Machine-learning estimates, not calculations

Crystal  Symmetry  System  Functional  Remark  Result
cubic Y2O3  Ia-3  Y on O's site next to interstitial Na  ML-DFT-HSE06  shallow levels aren't counted  transition level above valence band (+4/+2) 3.02 eV
beta-gallium sesquioxide  C2/m, no. 12  molybdenum–sodium defect pair (Mo_Ga–Na_Ga)  ML-estimated DFT-HSE06  shallow levels aren't counted  transition level above valence band (+2/+1) 0.71 eV
quartz (silicon(IV) oxide)  P3_221, no. 154  boron–scandium defect pair (B_Si–Sc_Si)  ML-DFT-HSE06  shallow levels aren't counted  transition level below conduction band (+1/0) 7.4 eV
In2O3 (diindium trioxide)  Ia-3, no. 206  tantalum diffusing interstitially, bixbyite, q=+2  surrogate DFT-r2SCAN  -  migration barrier 1.73 eV
HfZrO4 (hafnium zirconate)  Pc, no. 7  magnesium–nitrogen defect pair (Mg_Hf–N_i), alloy in an ordered configuration  surrogate DFT-HSE06  -  binding energy (positive if they attract) (Fermi level at the host's own trapped hole's level) 0.44 eV
monoclinic hafnium(IV) oxide  P2_1/c, no. 14  iodine–oxygen defect pair (I_O–O_Hf)  surrogate DFT-HSE06  shallow levels aren't counted  transition level above valence band (+1/0) 2.87 eV
4H-carborundum  P6_3mc, no. 186  oxygen–chlorine defect pair (O_C–Cl_i)  surrogate DFT-HSE06  shallow levels aren't counted  transition level above valence band (+1/-1) 2.94 eV
wurtzite zinc monoxide  -  beryllium–sodium defect pair (Be_Zn–Na_Zn)  ML-DFT-HSE06  shallow levels aren't counted  transition level above valence band (0/-1) 0.81 eV
wurtzite GaN  P63mc  Mo on Ga's site next to P on Ga's site  surrogate DFT-HSE06  -  binding energy (positive if they attract) (Mo_Ga(+3) + P_Ga(+2) → Mo_Ga–P_Ga(+5)) -2.34 eV
zinc-blende ZnS  F-43m  interstitial Co next to interstitial Cr  ML-estimated DFT-HSE06  shallow levels aren't counted  transition level above valence band (+2/+1) 1.59 eV
Al2O3 (aluminum(III) oxide)  C2/m, no. 12  V_Al-mediated Mn_Al diffusion, θ-phase, q=+1  ML-DFT-r2SCAN  -  migration barrier 2.88 eV
C  Fd-3m  S on C's site next to interstitial Fe  ML-estimated DFT-HSE06  -  binding energy (positive if they attract) (S_C(+1) + Fe_i(0) → S_C–Fe_i(+1)) 1.63 eV
BeO  P63mc  Mo migration by the interstitial mechanism, wurtzite, charge +2  ML-predicted DFT-r2SCAN  -  migration barrier 1.72 eV
HfSiO4  I41/amd  Be on Hf's site next to interstitial Hf  ML-DFT-HSE06  -  binding energy (positive if they attract) (Be_Hf(-2) + Hf_i(+3) → Be_Hf–Hf_i(+1)) 4.48 eV
Si3N4  P63/m  Ti migration by the interstitial mechanism, β-phase, charge +4  ML-DFT-r2SCAN  -  migration barrier 0.58 eV
diamond cubic elemental silicon  Fd-3m, no. 227  silver–platinum defect pair (Ag_Si–Pt_Si)  ML-predicted DFT-HSE06  -  binding energy (positive if they attract) (Ag_Si(0) + Pt_Si(0) → Ag_Si–Pt_Si(0)) 1.54 eV
AlN  P63mc  Mn migration by the interstitial mechanism, wurtzite, charge +1  ML-estimated DFT-r2SCAN  -  migration barrier 1.66 eV
zinc-blende GaAs  F-43m  Ga on As's site next to Ge on Ga's site  ML-estimated DFT-HSE06  shallow levels aren't counted  transition level above valence band (+1/0) 0.11 eV
MgO (magnesium monoxide)  Fm-3m, no. 225  iron diffusing interstitially, rock-salt, q=+3  ML-DFT-r2SCAN  -  migration barrier 0.89 eV
InGaZnO4 (indium gallium zinc oxide)  P2/m, no. 10  sodium–vacancy defect pair (Na_Ga–V_Zn), alloy in an ordered configuration  ML-predicted DFT-HSE06  shallow levels aren't counted  transition level above valence band (0/-1) 1.2 eV
diamond-cubic germanium  -  titanium–lithium defect pair (Ti_Ge–Li_i)  estimated DFT-HSE06  -  binding energy (positive if they attract) (Ti_Ge(0) + Li_i(+1) → Ti_Ge–Li_i(+1)) 0.11 eV
BAs (boron monoarsenide)  F-43m, no. 216  palladium diffusing interstitially, zinc-blende, q=0  ML-predicted DFT-r2SCAN  -  migration barrier 1.05 eV
monoclinic zirconium(IV) oxide  -  germanium–tin defect pair (Ge_Zr–Sn_Zr)  surrogate DFT-HSE06  -  binding energy (positive if they attract) (Ge_Zr(-2) + Sn_Zr(-2) → Ge_Zr–Sn_Zr(-4)) -0.37 eV
h-boron nitride  -  silicon–chromium defect pair (Si_B–Cr_i)  ML-predicted DFT-HSE06  -  binding energy (positive if they attract) (Si_B(+1) + Cr_i(+1) → Si_B–Cr_i(+2)) -0.63 eV
zinc-blende CdTe  F-43m  Hf on Cd's site next to interstitial Cr  estimated DFT-HSE06  -  binding energy (positive if they attract) (between neutral defects) 0.33 eV
2H-moly disulfide  P6_3/mmc, no. 194  zinc–carbon defect pair (Zn_Mo–C_i)  surrogate DFT-HSE06  shallow levels aren't counted  transition level above valence band (0/-1) 0.45 eV
zinc blende ZnTe  -  sulfur–silicon defect pair (S_Te–Si_Zn)  ML-predicted DFT-HSE06  -  binding energy (positive if they attract) (S_Te(0) + Si_Zn(-2) → S_Te–Si_Zn(-2)) 0.49 eV
cuprite red copper oxide  -  carbon–sulfur defect pair (C_O–S_O)  estimated DFT-HSE06  -  binding energy (positive if they attract) (Fermi level at the conduction band's bottom) 0.17 eV
zircon (ZrSiO4)  -  gallium–gallium defect pair (Ga_Si–Ga_Zr)  estimated DFT-HSE06  -  binding energy (positive if they attract) (between neutral defects) 0.85 eV